# A fitted model's guesses for known or invented materials (not simulated directly)

Rh(111) bonded to molybdenum disilicide-structured WSi2(101) by ML-r²SCAN+rVV10 (remark: this method failed a lab check) -> interface separation energy 4.77 J m-2
Sn(100) on Sc2Si2O7(111) (thortveitite structure) by ML-r²SCAN+rVV10 (remark: this method failed a lab check) -> interface separation energy 0.42 J m-2
Sn(100) on MoB(112) (α-MoB structure) by ML-r²SCAN+rVV10 (remark: this method failed a lab check) -> interface separation energy 2.02 J m-2
Sc(0001) bonded to ζ-Fe2N-structured V2C(111) by ML-r²SCAN+rVV10 (remark: this method failed a lab check) -> interface separation energy 3.66 J m-2
Fe(110) bonded to rock salt-structured KBr(001) by ML-r²SCAN+rVV10 (remark: this method failed a lab check) -> interface separation energy 0.50 J m-2
Os(0001) bonded to C(001) (diamond type) by ML-r²SCAN+rVV10 (remark: this method failed a lab check) -> interface separation energy 4.15 J m-2
TiN(001) bonded to zircon-structured YVO4(100) by ML-r²SCAN+rVV10 (remark: this method failed a lab check) -> interface separation energy 0.93 J m-2
Y(0001) bonded to rock salt-structured TiN(110) by ML-r²SCAN+rVV10 (remark: this method failed a lab check) -> interface separation energy 3.53 J m-2